Learned estimates of DFT results (not calculations):

[ML-HSE06 + SOC] ZnMgSe (Zn content 81.25%)–HgMgS (Hg content 25%) heterointerface on InP(110) (remark: this method failed a lab check): electron barrier from the first layer into the second = -0.19 eV
[ML-HSE06 + SOC] GaAs0.125Sb0.875/In0.5625Al0.4375As0.75Sb0.25 on AlSb(001) (remark: this method failed a lab check): electron barrier from the first layer into the second = -0.08 eV
[ML-HSE06 + SOC] Zn₀.₅₆₂₅Cd₀.₄₃₇₅S₀.₆₈₇₅Se₀.₃₁₂₅–GaAs₀.₁₂₅P₀.₅₆₂₅Sb₀.₃₁₂₅ heterointerface on GaAs(110) (remark: this method failed a lab check): electron barrier from the first layer into the second = 0.55 eV
[ML-HSE06 + SOC] In₀.₄₃₇₅Al₀.₅₆₂₅As₀.₅₆₂₅Sb₀.₄₃₇₅–In₀.₃₇₅Ga₀.₆₂₅As₀.₃₇₅Sb₀.₆₂₅ heterointerface on InP₀.₈₁₂₅Sb₀.₁₈₇₅(001) (remark: this method failed a lab check): electron barrier from the first layer into the second = -0.44 eV
[ML-HSE06 + SOC] InGaAs (In content 62.5%)–GaAsSb (Sb content 50%) heterointerface on AlAs₀.₅₆₂₅P₀.₄₃₇₅(001) (remark: this method failed a lab check): electron barrier from the first layer into the second = 0.59 eV
[ML-HSE06 + SOC] Al0.125Ga0.875As/Al0.1875Ga0.8125As0.875P0.125 on GaAs(001) (remark: this method failed a lab check): electron barrier from the first layer into the second = 0.11 eV
[ML-HSE06 + SOC] GaPSb (Sb content 6.25%)–AlGaP (Al content 12.5%) heterointerface on In₀.₈₇₅Al₀.₁₂₅As(001) (remark: this method failed a lab check): electron barrier from the first layer into the second = 0.02 eV
[ML-HSE06 + SOC] InAlAs (In content 68.75%)–In₀.₅Al₀.₅As₀.₅₆₂₅Sb₀.₄₃₇₅ heterointerface on InP(001) (remark: this method failed a lab check): electron barrier from the first layer into the second = 0.49 eV
[ML-HSE06 + SOC] AlAsSb (Sb content 25%)–In₀.₁₈₇₅Al₀.₈₁₂₅As₀.₆₈₇₅Sb₀.₃₁₂₅ heterointerface on AlSb(001) (remark: this method failed a lab check): electron barrier from the first layer into the second = 0.21 eV
[ML-HSE06 + SOC] GaAs/AlAs0.9375Sb0.0625 on InP(001) (remark: this method failed a lab check): electron barrier from the first layer into the second = 0.38 eV
[ML-HSE06 + SOC] GeSn (Sn content 3.125%)–ZnS₀.₃₁₂₅Se₀.₆₂₅Te₀.₀₆₂₅ heterointerface on In₀.₁₈₇₅Al₀.₈₁₂₅P(110) (remark: this method failed a lab check): electron barrier from the first layer into the second = 0.23 eV
[ML-HSE06 + SOC] In₀.₃₇₅Ga₀.₆₂₅As₀.₈₇₅Sb₀.₁₂₅–ZnTe heterointerface on Zn₀.₁₂₅Cd₀.₈₇₅Se(001) (remark: this method failed a lab check): electron barrier from the first layer into the second = 1.40 eV
[ML-HSE06 + SOC] SiGe (Ge content 6.25%)–SiGe (Ge content 37.5%) heterointerface on Si₀.₅Ge₀.₅(001) (remark: this method failed a lab check): electron barrier from the first layer into the second = 0.29 eV
[ML-HSE06 + SOC] AlGaAs (Al content 62.5%)–Si heterointerface on GaAs(001) (remark: this method failed a lab check): electron barrier from the first layer into the second = -0.82 eV
[ML-HSE06 + SOC] In0.3125Ga0.6875As0.3125Sb0.6875/In0.0625Al0.9375As0.5Sb0.5 on InP(001) (remark: this method failed a lab check): electron barrier from the first layer into the second = 0.43 eV
[ML-HSE06 + SOC] AlGaAs (Al content 87.5%)–Al₀.₆₂₅Ga₀.₃₇₅As₀.₇₅Sb₀.₂₅ heterointerface on Si₀.₅Ge₀.₅(001) (remark: this method failed a lab check): electron barrier from the first layer into the second = 0.09 eV